amorphous Ga85Ir15 oxide | ML-r2SCAN+rVV10 (remark: a learned potential made the glass) | Young's modulus 109 GPa
Al-Si-Li-O glass (cation ratio Al:Si:Li = 62:26:12) | ML-r2SCAN+rVV10 (remark: a learned potential made the glass) | Young's modulus 112 GPa
Ta-Hf-O glass (cation ratio Ta:Hf = 60:40) | ML-r2SCAN+rVV10 (remark: a learned potential made the glass) | Young's modulus 110 GPa
amorphous Si74Al13Ca13 oxynitride with 59% N | ML-r2SCAN+rVV10 (remark: a learned potential made the glass) | Young's modulus 160 GPa
Mg-Nb-La-O glass (cation ratio Mg:Nb:La = 60:27:13) | ML-r2SCAN+rVV10 (remark: a learned potential made the glass) | Young's modulus 106 GPa
HfSe3 glass | ML-r2SCAN+rVV10 (remark: a learned potential made the glass) | Young's modulus 32 GPa
ZTO glass (Sn:Zn = 91:9) | ML-r2SCAN+rVV10 (remark: a learned potential made the glass) | Young's modulus 126 GPa
amorphous W56Zn38Hf6 oxide | ML-r2SCAN+rVV10 (remark: a learned potential made the glass) | Young's modulus 49 GPa
amorphous Ni64Si30Zr6 oxide | ML-r2SCAN+rVV10 (remark: a learned potential made the glass) | Young's modulus 92 GPa
P/Al-doped SiO2 glass (5 cation % P and 4 cation % Al) | ML-r2SCAN+rVV10 (remark: a learned potential made the glass) | Young's modulus 68 GPa
glassy cobalt-titanium-boron (71 at.% Co, 15 at.% Ti and 14 at.% B) | ML-DFT-r2SCAN (remark: a learned potential made the glass; the modulus is about 15% above a fully relaxed glass's) | Young's modulus 166 GPa
boron-nitrogen glass (56 at.% B and 44 at.% N, mass density 2.316 g cm⁻³) | ML-r2SCAN+rVV10 (remark: a learned potential made the glass) | Young's modulus 226 GPa
Si19.6Zr10.7B5.4O55.3N9 glass | ML-r2SCAN+rVV10 (remark: a learned potential made the glass) | Young's modulus 85 GPa
glassy iron-niobium-boron (76 at.% Fe, 11 at.% Nb and 13 at.% B) | ML-DFT-r2SCAN (remark: a learned potential made the glass; the modulus is about 15% above a fully relaxed glass's) | Young's modulus 154 GPa
amorphous Ga42Se45Hf13 | ML-r2SCAN+rVV10 (remark: a learned potential made the glass) | Young's modulus 54 GPa
amorphous Hf70Al17Si13 oxide | ML-r2SCAN+rVV10 (remark: a learned potential made the glass) | Young's modulus 139 GPa
SiC0.149 glass (mass density 2.412 g cm⁻³) | ML-r2SCAN+rVV10 (remark: a learned potential made the glass) | Young's modulus 134 GPa
Al35.1Zr6.7O42.5N15.7 glass | ML-r2SCAN+rVV10 (remark: a learned potential made the glass) | Young's modulus 170 GPa
hafnium-silicon glass (19 at.% Hf and 81 at.% Si) | ML-DFT-r2SCAN (remark: a learned potential made the glass; the modulus is about 15% above a fully relaxed glass's) | Young's modulus 111 GPa
ITZO glass (Zn:In:Sn = 39:33:28) | ML-r2SCAN+rVV10 (remark: a learned potential made the glass) | Young's modulus 110 GPa
amorphous Si50C30Ta20 oxide | ML-r2SCAN+rVV10 (remark: a learned potential made the glass) | Young's modulus 57 GPa
amorphous Hf36Si30Sr18Nb16 oxide | ML-r2SCAN+rVV10 (remark: a learned potential made the glass) | Young's modulus 84 GPa
Si-Ta-Ga-Ca-O glass (cation ratio Si:Ta:Ga:Ca = 32:31:20:17) | ML-r2SCAN+rVV10 (remark: a learned potential made the glass) | Young's modulus 75 GPa
glassy gallium-nickel (74 at.% Ga and 26 at.% Ni) | ML-DFT-r2SCAN (remark: a learned potential made the glass; the modulus is about 15% above a fully relaxed glass's) | Young's modulus 85 GPa
Si-Sn-Zn-Ga-O glass (cation ratio Si:Sn:Zn:Ga = 33:30:22:15) | ML-r2SCAN+rVV10 (remark: a learned potential made the glass) | Young's modulus 92 GPa
Al20Lu19.6Ba4.9O37.7N17.8 glass | ML-r2SCAN+rVV10 (remark: a learned potential made the glass) | Young's modulus 115 GPa
Ta-Al-Hf-O glass (cation ratio Ta:Al:Hf = 42:42:16) | ML-r2SCAN+rVV10 (remark: a learned potential made the glass) | Young's modulus 120 GPa
Hf30.1Si5.3O52.3N12.3 glass | ML-r2SCAN+rVV10 (remark: a learned potential made the glass) | Young's modulus 147 GPa
glassy cobalt-zirconium-niobium-boron (65 at.% Co, 11 at.% Zr, 3 at.% Nb and 21 at.% B) | ML-DFT-r2SCAN (remark: a learned potential made the glass; the modulus is about 15% above a fully relaxed glass's) | Young's modulus 170 GPa
La-Hf-Ti-Nb-O glass (cation ratio La:Hf:Ti:Nb = 70:14:9:7) | ML-r2SCAN+rVV10 (remark: a learned potential made the glass) | Young's modulus 89 GPa
Si34.6Al5.2O26.5N33.7 glass | ML-r2SCAN+rVV10 (remark: a learned potential made the glass) | Young's modulus 181 GPa
Hf-Ga-Mg-Si-O glass (cation ratio Hf:Ga:Mg:Si = 42:35:16:7) | ML-r2SCAN+rVV10 (remark: a learned potential made the glass) | Young's modulus 125 GPa